ML estimates:

ML-HSE06 with spin–orbit coupling run on junction between AlAs1−xSbx (x = 0.875) and In0.1875Al0.125Ga0.6875Sb (substrate: GaAs(110)) (remark: this method failed a lab check) finished: CBO (In0.1875Al0.125Ga0.6875Sb − AlAs0.125Sb0.875) = 0.13 eV
ML-r2SCAN+rVV10 run on strontium tin selenide Sr3Sn2Se5 (C2/m) finished: predicted electronic band gap = 1.48 eV
ML-r2SCAN with HSE06's shift run on a-Se-Li-P (15 at.% Li and 10 at.% P, balance Se) (remark: a learned potential made the glass; this method failed a lab check) finished: predicted band gap energy by the Tauc method = 1.60 eV
ML-r2SCAN meta-GGA run on strontium iron cobalt silicide Sr2FeCo3Si4 (Cm) finished: predicted electronic band gap = 0.00 eV
ML-r2SCAN meta-GGA run on Cu2Sr3O4H2 (I4/mmm), at a temperature of 300 K finished: κ_L (isotopically pure) = 5.5 W m⁻¹ K⁻¹
ML-r2SCAN with HSE06 band edges run on TiCo2Ga on top of Ge(111) (remark: this method failed a lab check) finished: n-type SBH = 0.47 eV
ML-GW (G0W0@r2SCAN) run on hexagonal perovskite Ta4Ba5O15 finished: predicted electronic band gap = 5.05 eV
ML-r2SCAN meta-GGA run on barium bismuth oxide BaBi2O6 (P-31m), (10-11) facet finished: surface energy γ = 0.69 J/m2